Approximate values: calculated results with some random noise added.

Using approximate HSE06+SOC, we find that the conduction band discontinuity ΔEc (positive if higher in the second layer) for Al0.6875Ga0.3125N/Al0.5Ga0.5N on AlN(0001) is about -0.49 eV.
Next is Li2ZrF6 (10-11) (P-31m) covered by La2SiO5 (010) (P2_1/c), where approximate r2SCAN+rVV10 with HSE06 band edges puts the conduction band discontinuity ΔEc (positive if higher in the film) at 0.81 eV.
For reference, the approximate PBE0 trap level Et − Ev (+/0) for the O–Sn complex (O_i–Sn_Si) in alpha-quartz silicon(IV) oxide is about 2.26 eV.
Method: approximate r2SCAN+rVV10; property: work of separation without relaxation; structure: monolayer SnS2 on Ta(100) (remark: the sheet didn't stay whole); value: 8.8 J/m2.
System: Ta on Hf's site next to Y on Hf's site in HfO2 (Pca21) (remark: some electrons of Ta_Hf–Y_Hf(-3) may be the host's own); functional: approximate HSE; metastable trap depth Ec − Et (2-/3-): about 1.5 eV.
For the n-SBH of NbH2 on 6H-SiC(0001) (remark: this method failed its lab check), approximate r2SCAN with HSE06 band edges yields 0.40 eV.
In approximate r2SCAN+rVV10, the work of separation without relaxation associated with a NbS2 contact to 1L BiOBr is about 0.17 J/m2.
The table lists the approximate r2SCAN+rVV10 with HSE06 band edges conduction band discontinuity ΔEc (positive if higher in the top layer) for a vertical WTeSe/WSe2 heterostructure of monolayers as about -0.27 eV.
According to approximate HSE, the binding energy Eb (energy cost of separating the pair) for neutral defects for the H–Si complex (H_i–Si_B) in cubic boron monoarsenide (F-43m) equals 1.8 eV.
The bulk-to-site segregation energy obtained with approximate r2SCAN (Ansatz, on VASP's structure) for B for Si in the film (site 3, with 2 Ti and 4 Si as neighbours) at a contact of amorphous Ti0.33Si0.67 on Si, sample 3 is about -0.53 eV.
The approximate r²SCAN data give the trap level Et − Ev (3+/2+) for the Si–C complex (Si_Al–C_Al) in α-aluminum(III) oxide as -0.3 eV.
At the approximate r²SCAN level, the E_seg (relative to bulk In0.25Ga0.75As) for Bi incorporated on the As sublattice at the In0.25Ga0.75As-on-GaAs(001) interface (0.78×10¹⁴ atoms/cm²) is about -0.09 eV.
The entry for the vacancy–Al complex (V_O–Al_Zr) in ordered Hf0.5Zr0.5O2 (Pc, compositionally ordered alloy) records the approximate HSE binding energy Eb (energy cost of separating the pair) for neutral defects as about 3.37 eV.
In this work, the E_mig for 3D diffusion for Hf migration by the interstitial mechanism in SiC (F-43m, 3C, charge +4) at the approximate r²SCAN level is about 2.5 eV.
For migration of the Pd interstitial in α-quartz germanium(IV) oxide (charge state 0), we find the approximate r²SCAN migration barrier along [0 0 1] to be 0.24 eV.
For In on Ga's site next to P on N's site in wurtzite GaN (P63mc), the trap level Et − Ev (2+/+) at the approximate HSE level of theory is 0.1 eV.
We report the approximate dielectric-dependent hybrid+SOC conduction band discontinuity ΔEc (positive if higher in the second layer) for the SrZrO3/Ba0.5Sr0.5Zr0.5Sn0.5O3 heterojunction (substrate: SrZrO3(001)) (remark: this method failed a lab check: barrier for electrons) as 0.86 eV.
